Machine-learning estimates, not calculations

Crystal	Symmetry	Case	Method	Remark	Result
zinc-blende ZnTe	-	complex of substitutional F on the Te sublattice and an extra, interstitial Cr atom	ML-HSE06	shallow levels aren't counted	location of ε(+2/+1) above the valence band edge 0.46 eV
zinc-blende ZnSe	-	C_Se bound to a nearest-neighbour Se vacancy with charge -2	ML-HSE06	-	migration barrier 2.45 eV
3C-SiC	-	Cl_Si-In_C pair	surrogate HSE06	-	binding energy (positive if they attract) (Cl_Si(+1) + In_C(-1) → Cl_Si–In_C(0)) 2.33 eV
θ-Al2O3	-	boron at an aluminum site paired with a titanium atom occupying an aluminum site	ML-HSE06	shallow levels aren't counted	ε(0/-1) − E_V 5.56 eV
bulk 2H-WSe2	-	C on Se's site next to interstitial F	estimated HSE06	-	binding energy when E_F lies at the conduction band's bottom -0.38 eV
tetragonal SrTiO3	I4/mcm	complex of Al in place of one Ti atom and P in place of one Sr atom	ML-estimated HSE06	-	reaction energy gain for Al_Ti(-1) + P_Sr(+3) → Al_Ti–P_Sr(+2) 0.3 eV
C	Fd-3m	Si on C's site next to vanadium (V, which isn't a vacancy) on C's site	estimated HSE06	-	binding energy (isolated defects minus complex) for Si_C (q = 0) + vanadium_C (q = 0) ⇌ (Si_C–vanadium_C) (q = 0) -1.35 eV
monoclinic ZrO2	P21/c	nearest-neighbor pair of Ta on the Zr site and a B_Zr substitution	ML-estimated HSE06	-	binding energy (positive if they attract) (between neutral defects) 3.96 eV
zinc-blende GaAs	F-43m	substitutional Be on the Ga site paired with substitutional In on the Ga site at nearest-neighbour distance	estimated HSE06	-	binding energy evaluated at the valence band's top 0.02 eV
rock-salt MgO	-	Al on Mg's site next to interstitial Na	surrogate HSE06	-	complex binding energy with E_F at the conduction band's bottom 0.06 eV
baddeleyite-type HfO2	-	Cu_i-F_i complex	estimated HSE06	shallow levels aren't counted	+2/+1 level relative to the VBM 0.99 eV
zinc-blende GaP	-	nearest-neighbour pair of an extra H atom between lattice sites and one Cr atom in an interstitial position	estimated HSE06	-	binding energy associated with Cr_i(0) + H_i(+1) → Cr_i–H_i(+1) 1.1 eV
zinc-blende SiGe	-	As on Ge's site next to interstitial F, an ordered alloy	ML-estimated HSE06	-	binding energy for As_Ge(+1) + F_i(-1) → As_Ge–F_i(0) 0.47 eV
A-type La2O3	-	first-neighbour pair formed by La occupying one O site and the Be_La substitutional defect	estimated HSE06	-	binding energy (positive if they attract) (Be_La(-1) + La_O(-1) → Be_La–La_O(-2)) 1.94 eV
alpha-CaF2	-	Lu on Ca's site next to Si on Ca's site	estimated HSE06	-	complex binding energy, Lu_Ca(+1) + Si_Ca(+2) → Lu_Ca–Si_Ca(+3) -0.3 eV
cuprite Cu2O	-	0 state of Pd interstitial	ML-r2SCAN	-	rate-limiting migration barrier 0.61 eV
hafnon (HfSiO4)	-	nearest-neighbour configuration of the Cu_Si substitutional defect and one Ta atom in place of a host Si atom	estimated HSE06	-	binding energy at E_F = the valence band's top -0.04 eV
TiO2	I41/amd	Y in interstitial configuration with charge +3, anatase	estimated r2SCAN	-	migration barrier 1.31 eV
orthorhombic Si2N2O	-	complex of substitutional Lu on the Si sublattice and P substituting for Si	ML-estimated HSE06	-	charge-conserving binding energy for Lu_Si(-1) + P_Si(-1) → Lu_Si–P_Si(-2) 0.09 eV
wurtzite AlN	P63mc	Si on Al's site next to interstitial vanadium (V, which isn't a vacancy)	ML-DFT-HSE06	-	binding energy (positive if they attract) (between neutral defects) 1.5 eV
YOF	R-3m	Au migration by the interstitial mechanism, rhombohedral, charge +3	ML-estimated r2SCAN	-	migration energy 2 eV
InGaZnO4	P2/m	nearest-neighbor pair of a vacancy on the Zn site and Y at a Zn site, an ordered alloy	ML-predicted HSE06	-	neutral complex dissociation energy 2.57 eV
zinc-blende aluminum arsenide	-	migration of the vanadium interstitial, charge state 0	ML-predicted r²SCAN	-	migration barrier 1.61 eV
Y3Al5O12	-	Br interstitial with charge +1, garnet	surrogate HSE06	-	migration energy 1.18 eV
α-quartz SiO2	P3221	F on O's site next to interstitial Cu	ML-predicted HSE06	shallow levels aren't counted	E(0/-2) − E_VBM 7.12 eV
bixbyite Y2O3	-	diffusing P interstitials, q = -1	ML-HSE06	-	energy barrier for diffusion (excluding formation) 1.35 eV
rutile GeO2	P42/mnm	nearest-neighbor pair of a Li atom at an interstitial site and interstitial Co	ML-HSE06	-	binding energy associated with Co_i(+1) + Li_i(+1) → Co_i–Li_i(+2) -0.11 eV
zinc-blende CdTe	F-43m	Hf_Cd-In_Cd pair	ML-HSE06	shallow levels aren't counted	ε(+3/+1) above the valence band maximum 1.21 eV
zircon, ZrSiO4	-	La_Si substitutional defect as a nearest neighbour of C at a site normally held by Zr	ML-predicted HSE06	shallow levels aren't counted	+2/+1 level relative to the VBM 0.27 eV
rutile SnO2	-	complex of iodine substituting for oxygen and lithium at a tin site	ML-HSE06	shallow levels aren't counted	ε(0/-1) measured down from the conduction band edge 0.96 eV
hexagonal BN	-	C_i defect directly beside Ta at a site normally held by B	estimated HSE06	-	neutral binding energy 3.28 eV
bulk 2H-MoS2	-	nearest-neighbor pair of an extra, interstitial chlorine atom and a Mg_Mo substitution	ML-estimated HSE06	-	binding energy for Mg_Mo(-2) + Cl_i(0) → Mg_Mo–Cl_i(-2) 1.69 eV